Machine-learning estimates, not calculations

Formula  Symmetry  System  Method  Remark  Result
GeO2  P42/mnm  W on Ge moving with a neighbouring V_Ge [-2], rutile  surrogate r2SCAN  -  energy barrier for diffusion (excluding formation) 3.49 eV
θ-Al2O3  -  Fe on Al's site next to Hf on Al's site  surrogate HSE06  shallow levels aren't counted  thermodynamic charge transition level (+2/+1) from the valence band 0.29 eV
bixbyite In2O3  Ia-3  Sc_In-Ti_In pair  estimated HSE06  -  binding energy (positive if they attract) (Sc_In(0) + Ti_In(+1) → Sc_In–Ti_In(+1)) 0.07 eV
wurtzite GaN  -  complex of Nb at a Ga site and an O atom occupying a N site  ML-predicted HSE06  -  binding energy, neutral complex from neutral partners 0.29 eV